ML estimates for possibly hypothetical materials (not simulated directly)

Formula, Method, Remark, Density [g/cm³]
a-Y0.65Ti0.22Ba0.13O1.545, ML-r2SCAN+rVV10, a learned potential made the glass, 4.93
amorphous La86Hf11Ti3 oxide, ML-r2SCAN+rVV10, a learned potential made the glass, 6.52
amorphous Hf54Al46 oxynitride with 8% N, ML-r2SCAN+rVV10, a learned potential made the glass, 7.19
amorphous Al75Fe21Ba4 oxide, ML-r2SCAN+rVV10, a learned potential made the glass, 3.67
a-Si-Ca-Al-O (cation ratio Si:Ca:Al = 70:17:13), ML-r2SCAN+rVV10, a learned potential made the glass, 2.48
a-In0.51Mg0.25Zn0.24O1.255, ML-r2SCAN+rVV10, a learned potential made the glass, 5.85
amorphous Co80Mg13Ti7 oxide, ML-r2SCAN+rVV10, a learned potential made the glass, 5.15
amorphous Sb23Ba6Se71, ML-r2SCAN+rVV10, a learned potential made the glass, 4.99
a-Ti0.62Al0.27Hf0.11O1.865, ML-r2SCAN+rVV10, a learned potential made the glass, 4.49
a-Zn0.44Ga0.34Al0.22O1.28, ML-r2SCAN+rVV10, a learned potential made the glass, 4.79
amorphous Al45Ge32Ga23 oxide, ML-r2SCAN+rVV10, a learned potential made the glass, 4.11
a-Te0.5Al0.38P0.12O1.87, ML-r2SCAN+rVV10, a learned potential made the glass, 4.36
amorphous Hf50Zr35Y15 oxide, ML-r2SCAN+rVV10, a learned potential made the glass, 7.48
amorphous Si50B29Zn21 oxide, ML-r2SCAN+rVV10, a learned potential made the glass, 2.62
a-As19Ga20Te61, ML-r2SCAN+rVV10, a learned potential made the glass, 5.34
amorphous Ga48Si43P9 oxide, ML-r2SCAN+rVV10, a learned potential made the glass, 3.30
amorphous Si39Ca27B21Al13 oxynitride with 33% N, ML-r2SCAN+rVV10, a learned potential made the glass, 2.69
a-Ta0.49Ti0.25Si0.21Zr0.05O2.245, ML-r2SCAN+rVV10, a learned potential made the glass, 5.60
a-La0.68Ta0.17Hf0.11Bi0.04O1.725, ML-r2SCAN+rVV10, a learned potential made the glass, 7.08
amorphous Ag12P7Te73Se8, ML-r2SCAN+rVV10, a learned potential made the glass, 5.99
a-Al0.46Ba0.25Sc0.19Zr0.1O1.425, ML-r2SCAN+rVV10, a learned potential made the glass, 4.15
a-As16Nb24S49Sb11, ML-r2SCAN+rVV10, a learned potential made the glass, 4.31
a-As9Ga16Se46Y29, ML-r2SCAN+rVV10, a learned potential made the glass, 5.09
amorphous Sb71Ga15Zn14 oxide, ML-r2SCAN+rVV10, a learned potential made the glass, 5.84